Output of a DFT surrogate for real and hypothetical materials (not first-principles results):

Within ML-r2SCAN+rVV10, AsInTe2 (Cc) is found to have a formation energy of -0.2 eV atom⁻¹.
TbGaRe3Rh2Pb (C2/m) was studied in ML-optB86b-vdW, where its formation energy equals -0.2 eV atom⁻¹.
Mg8H9Se7 (P2/c) was studied in ML-r2SCAN+rVV10, where its formation energy equals -0.8 eV atom⁻¹.
Within ML-r2SCAN, SrMgRh2Ge2 (P4mm) is found to have a formation energy of -0.7 eV atom⁻¹.